Compound, Theory, Remark, Result
a-As12S88, ML-DFT-HSE06, a learned potential made the glass, estimated energy gap excluding band tails 3.09 eV
a-Y0.42Si0.41La0.17O0.925N0.52, ML-DFT-HSE06, a learned potential made the glass, estimated bandgap with tail states 4.05 eV
amorphous 90.7SiO2·4.9Ta2O5·4.4La2O3, ML-DFT-HSE06, a learned potential made the glass, estimated bandgap with tail states 5.64 eV
a-Ge23As5S72, ML-r2SCAN+D3, a learned potential made the glass, estimated energy gap excluding band tails 2.44 eV
amorphous Y61Ti24Si15 oxide, ML-DFT-HSE06, a learned potential made the glass, estimated bandgap with tail states 4.65 eV
amorphous Ge22Sb18As36Se24, ML-DFT-HSE06, a learned potential made the glass, estimated energy gap excluding band tails 1.51 eV
amorphous 95.3SiO2·4.7La2O3, ML-DFT-r2SCAN, a learned potential made the glass, estimated bandgap with tail states 4.76 eV
a-Ga17As33Te7Se43, ML-r2SCAN+D3, a learned potential made the glass, estimated energy gap excluding band tails 1.49 eV